Estimated by a model fitted to DFT

crystal	symmetry	case	functional	migration barrier [eV]
gallium(III) nitride (GaN)	P63mc, no. 186	lutetium interstitial migration, wurtzite, q=+3	estimated r²SCAN	1.48
indium(III) phosphide (InP)	F-43m, no. 216	migration of the K_In–V_In pair, zinc-blende, q=-5	surrogate HSE	2.04
Cu2O	Pn-3m	Ti migration by the interstitial mechanism, cuprite, charge +4	surrogate r²SCAN	0.87
silicon carbide (SiC)	F-43m, no. 216	tungsten interstitial migration, 3C, q=+2	ML-predicted r²SCAN	2.2
C	Fd-3m	Cd migration by the interstitial mechanism, diamond-cubic, charge 0	estimated r²SCAN	4.42
titania (TiO2)	P42/mnm, no. 136	rhenium interstitial migration, rutile, q=+4	estimated r²SCAN	1.94
silicon nitride (Si3N4)	P63/m, no. 176	migration of the C_N–V_N pair, β-phase, q=-2	estimated r²SCAN	4.76
SiO2	P3221	Ge migration by the interstitial mechanism, α-quartz, charge +4	ML-predicted r²SCAN	0.67
scandia (Sc2O3)	Ia-3, no. 206	migration of the B_Sc–V_Sc pair, bixbyite, q=-3	estimated HSE	2.08
beryllia (BeO)	P63mc, no. 186	platinum interstitial migration, wurtzite, q=+2	estimated r²SCAN	1.74
magnesia (MgO)	Fm-3m, no. 225	copper interstitial migration, rock-salt, q=0	estimated r²SCAN	0.3
aluminum (Al)	Fm-3m, no. 225	migration of the Fe_Al–V_Al pair, fcc	estimated r²SCAN	1.23
ZrSiO4	I41/amd	Ga migration by the interstitial mechanism, zircon-type, charge +3	ML-estimated r²SCAN	0.31
yttria (Y2O3)	Ia-3, no. 206	silicon interstitial migration, bixbyite, q=+2	ML-estimated r²SCAN	1.78
CoSi2	Fm-3m	Pt migration by the vacancy mechanism, fluorite-type, on Si's site, paired with a vacancy of Si	ML-r²SCAN	2.07
LaAlO3	R-3c	Sc migration by the interstitial mechanism, rhombohedral, charge +3	surrogate r²SCAN	1.87